Machine-learning estimates, not calculations

| crystal | method | remark | work of separation [J/m²] |
|---|---|---|---|
| niobium monoboride (010) (Cmcm) on lanthanum scandate (100) (Pnma) | estimated r2SCAN+rVV10 | this method failed a lab check: work of separation | 2.44 |
| Fm-3m LiF(100) on Cc Cu2SnS3(010) | estimated r2SCAN+rVV10 | - | 0.32 |
| PdCoO2(0001) (R-3m) on YGe(001) (Cmcm) | estimated r2SCAN+rVV10 | - | 3.94 |
| platinum(111) on a tantalum hemicarbide (01−12) (anti-CdI2 structure) substrate | estimated r2SCAN+rVV10 | this method has passed no lab check, and failed one on pairs that react | 5.04 |
| Im-3m Li(100) on Pnma Ca2Si(001) | estimated r2SCAN+rVV10 | this method failed a lab check: work of separation | 0.98 |
| P43212 Cu2S(101) on Pnnm InS(100) | estimated r2SCAN+rVV10 | - | 0.79 |
| aluminum(110) (Fm-3m) on TiGa3(112) (I4/mmm) | estimated r2SCAN+rVV10 | - | 1.92 |
| Pm-3m Ti3InN(110) on Pm-3m YbHg(110) | estimated r2SCAN+rVV10 | - | 2.47 |
| lead(111) on a potassium magnesium fluoride (110) (cubic perovskite structure) substrate | estimated r2SCAN+rVV10 | this method failed a lab check: a work of adhesion's change between two substrates | 0.32 |
| ZrMo2(100) (Fd-3m) on zinc aluminum selenide (001) (I-4) | estimated r2SCAN+rVV10 | this method failed a lab check: work of separation | 2.52 |
| platinum(111) (Fm-3m) on ytterbium(100) (Fm-3m) | estimated r2SCAN+rVV10 | - | 4 |
| Pm-3m PdCu3(110) on Pnma GeS(001) | estimated r2SCAN+rVV10 | this method failed a lab check: work of separation | 1.55 |
| dizirconium silicide (101) (I4/mcm) on barium hydride (001) (Pnma) | estimated r2SCAN+rVV10 | this method failed a lab check: work of separation | 1.44 |
| bismuth(0001) on a titanium carbide (001) (rock salt structure) substrate | estimated r2SCAN+rVV10 | this method has passed no lab check, and failed one on pairs that react | 0.64 |
| chromium aluminum carbide (0001) (P63/mmc) on barium zirconate (110) (Pm-3m) | estimated r2SCAN+rVV10 | this method failed a lab check: work of separation | 1.95 |
| Cmcm TaB(010) on Pnma Sr3SiO(010) | estimated r2SCAN+rVV10 | this method failed a lab check: work of separation | 1.95 |
| NbRuSb(110) (F-43m) on InGaSb2(100) (P-4m2) [zincblende (110)] | estimated r2SCAN+rVV10 | - | 2.2 |
| Ta5B6(010) (Cmmm) on palladium monogermanide (101) (Pnma) | estimated r2SCAN+rVV10 | - | 3.22 |
| Fd-3m TiW(100) [bcc (100)] on P63/mmc Cd(0001) | estimated r2SCAN+rVV10 | - | 2.18 |
| niobium nitride (10-11) (P-6m2) on silver sulfate (001) (Fddd) | estimated r2SCAN+rVV10 | this method failed a lab check: work of separation | 2.53 |
| barium zincate (01-12) (P3121) on barium stannate (100) (Pm-3m) | estimated r2SCAN+rVV10 | - | 1.94 |
| holmium monosulfide (100) (Fm-3m) on Ir3Si(101) (I4/mcm) | estimated r2SCAN+rVV10 | - | 2.64 |
| F-43m ScNiSb(100) on P4/nmm PbClF(001) | estimated r2SCAN+rVV10 | - | 1.12 |
| P4/nmm SmSF(001) on Cmc21 Bi2SiO5(100) | estimated r2SCAN+rVV10 | - | 1.13 |